Surrogate-model predictions

* corundum (aluminum oxide), complex formed by a calcium dopant on an aluminum site and an oxygen self-interstitial (Ca_Al–Oᵢ): ML-estimated HSE06 pairing energy for neutral defects (energy released on pairing) 1.56 eV
* α-gallium(III) nitride, complex formed by a hafnium dopant on a gallium site and a zinc dopant on a gallium site (HfGa–ZnGa): ML-predicted HSE06 pairing energy for Hf_Ga• + Zn_Ga′ ⇌ (Hf_Ga-Zn_Ga)× (energy released on pairing) 0.57 eV
* InGaZnO4 [P2/m], Sn on Zn's site next to a vacancy of In, an ordered alloy: ML-HSE06 pairing energy for Sn_Zn•• + Va_In× ⇌ (Sn_Zn-Va_In)•• (energy released on pairing) 0.38 eV
* zinc-blende Si₀.₅Ge₀.₅, complex formed by a beryllium dopant on a silicon site and an indium dopant on a germanium site (BeSi–InGe), ordered alloy phase: surrogate HSE06 pairing energy for Be_Si′′ + In_Ge′ + 2 h⁺ ⇌ (Be_Si-In_Ge)′ (energy released on pairing) 0.03 eV